Rough figures, taken from calculations and perturbed at random

crystal; system; theory; transition level for +1/0 relative to the VBM [eV]
sapphire (Al2O3); complex of a C atom occupying an O site and Zr at an Al site; approximate HSE06; 3.2